Estimates, from a fitted model

# ML-estimated bandgap [eV]; ML-estimated compression modulus [GPa]; ML-estimated Debye temperature [kelvins]; ML-estimated highest phonon frequency [cm⁻¹]
orthorhombic TiCd2O4 (Pnma, #62): 3.30 134 370 735
hexagonal Sn2TeSe (P6_3mc, #186): 0.36 36.2 170 142
Zn0.4Cd0.6Al2S4: 3.81 53 340 468
K2Er2SiSe6: 2.46 26.8 190 395
rhombohedral CsTaO3 (R3c, #161): 3.82 82 300 621
BeTe6Ag10Si2S4: 1.44 39.0 150 556
K1.7Rb0.3Ag2GeS4: 2.73 27.5 210 409
In2Co2Te3Se11: 1.06 33.2 190 258
Ce0.5Pr0.5InSe4: 1.07 51 210 231
Cs3Ge2As3F22: 6.44 13.3 180 728
K2Lu2Sb2Te9: 0.71 26.3 150 185
Al0.34Ga0.66As: 1.88 75 350 368
rhombohedral Cs4HgBi2F12 (R-3m, #166): 4.09 29.5 170 483
BaTe1.5Se1.5: 1.10 31.3 180 183
Li2HfCdS4: 2.92 45.4 250 401
Sm0.2Bi1.8Te3: 0.20 37.5 160 140
Lu0.7Tm0.3VO4: 3.65 142 410 908
Mn0.26Cd0.74Te: 1.88 38.9 160 180
Ba2Yb4PbSe10: 1.23 54 190 201
Sr2LaIrO6: 0.59 136 360 700
La1.3Ti0.7O2.28N0.66: 2.40 148 440 772
Ce15C8N25: 3.13 113 350 1651
orthorhombic DyInO3 (Pnma, #62): 4.05 168 420 626
Ge0.04Sn0.96S: 1.14 34.0 220 285
Pd3As2S8: 1.85 18.3 190 482
Sn0.98In0.02O2: 3.86 210 550 784
LaErSe3: 1.55 68 230 213
RbNa2As: 0.78 21.8 220 156
Cs3Tb2CoF12: 3.91 38.2 240 524